## Sc₃BeB₅ in Fm3̄m
ML-r2SCAN, quasi-harmonic to first order results
mean linear thermal expansion at 300 K by r2SCAN: 7.0 10⁻⁶/K

## Na₃LiTh₂Te₆ in C2/m
ML-r2SCAN+rVV10 results
formation energy: -1.34 eV/atom

## CaMg5Cl12 in C2/m, (11-1) surface
ML-r2SCAN+rVV10 results
ionization energy: 7.95 eV

## BaCO₃ (barium carbonate) in Cmcm
ML-HSE06 results
electronic permittivity: 2.63

## amorphous Si51B26Al13Ca10 oxynitride with 5% N
ML-r2SCAN+rVV10 results
remark: a learned potential made the glass
formation energy: -2.82 eV/atom

## ZnPSeS₂ in C2/m
ML-r2SCAN and r2SCAN+rVV10 results
static dielectric constant: 13.2

## TiCo2 on Ge(111)
ML-r2SCAN with HSE06 band edges results
remark: this method failed a lab check
electron barrier: 0.48 eV

## amorphous Al47La29Y18Hf6 oxynitride with 39% N
ML-r2SCAN with HSE06's shift results
remark: a learned potential made the glass; this method failed a lab check
predicted Tauc gap: 3.71 eV

## Na₃Fe₂OsO₆ in C2/m
ML-r2SCAN+U results
mean electron effective mass: 5.9 m_e

## Mn in hcp Co at 400 K
ML-r2SCAN results
free energy of segregation to grain boundaries: -0.23 eV

## GaZr₂SbO₈ in Immm
ML-r2SCANh results
static dielectric constant: 22.8

## BaTiPtS6 in P312
ML-r2SCAN results
hole mass: 1.60 m_e

## P63/mmc Zr2InN(0001) on Pmc21 ScAlN2(010) [wurtzite (10-10)]
ML-r2SCAN+rVV10 with HSE06 band edges results
remark: this method failed a lab check
electron barrier: 1.49 eV

## glassy C₁₈H₂₆N₂₃Si₃₃ (mass density 2.171 g cm⁻³)
ML-r2SCAN+rVV10 results
remark: a learned potential made the glass
formation energy: -0.39 eV/atom

## LiCaSbSe₄ in I4̄
ML-HSE06 results
predicted band gap: 2.28 eV

## Na2TlAlCl6 in R-3
ML-r2SCAN+rVV10 results
hole mass: 2.02 m_e

## TlBr(100)/PtF₄(010) heterojunction
ML-r2SCAN+rVV10 with HSE06 band edges results
valence offset (film less substrate): 2.02 eV

## MgTe/HgₓCd₁₋ₓTe (x = 0.125) interface, strained to InSb (110)
ML-HSE06 + spin-orbit coupling results
remark: this method failed a lab check
hole barrier from the first layer into the second: -0.79 eV

## MnAl(201)/MgO(100) interface
ML-r2SCAN+rVV10 with HSE06 band edges results
remark: this method failed a lab check
electron barrier: 2.71 eV

## NaCl(110)/TiO₂(112) (I4₁/amd) heterojunction
ML-r2SCAN+rVV10 with HSE06 band edges results
valence offset (film less substrate): 0.04 eV

## InₓGa₁₋ₓN (x = 0.125)/In₀.₃₇₅Al₀.₁₈₇₅Ga₀.₄₃₇₅N interface, strained to Al₀.₆₂₅Ga₀.₃₇₅N (0001)
ML-HSE06 + spin-orbit coupling results
remark: this method failed a lab check
hole barrier from the first layer into the second: -0.10 eV

## RuSi(100)/SnSe(010) (Cmcm) heterojunction
ML-r2SCAN+rVV10 with HSE06 band edges results
valence offset (film less substrate): -0.02 eV

## RbCa14Zn35Pd2Au7 in Cmcm
ML-r2SCAN results
phonon-limited resistivity at 300 K: 43.4 μΩ cm

## Zn5In2Ag3Pt9 in P4/nmm, Ag and Zn on each other's sites, charge: 0
ML-r2SCAN results
energy to exchange two nearby atoms: -0.10 eV

## Cs2La2Ta3NbO14 in Imm2
ML-r2SCAN results
remark: without LO-TO splitting
highest zone-center phonon frequency: 924 cm-1

## Si(100) covered by TiRh₃, with segregated O
ML-r2SCAN results
interface energy: -1.69 J/m²

## InBiIrWAu₅ in P2/m
ML-r2SCAN+rVV10 results
formation energy: 0.04 eV/atom

## InₓGa₁₋ₓAs (x = 0.6875)/In₀.₃₁₂₅Al₀.₆₈₇₅As₀.₈₇₅Sb₀.₁₂₅ interface, strained to InP (001)
ML-HSE06 + spin-orbit coupling results
remark: this method failed a lab check
hole barrier from the first layer into the second: 0.20 eV

## ThSiGe₂SeS₁₁ in Pm
ML-r2SCAN+rVV10 results
predicted band gap: 1.64 eV

## TaGe2 on AlP(001)
ML-r2SCAN results
interface energy: 1.37 J/m²

## amorphous In67Ba25Sn8 oxide
ML-r2SCAN+rVV10 results
remark: a learned potential made the glass
density: 6.35 g/cm³

## Al6MoO12 in R-3
ML-HSE06 results
predicted band gap: 3.43 eV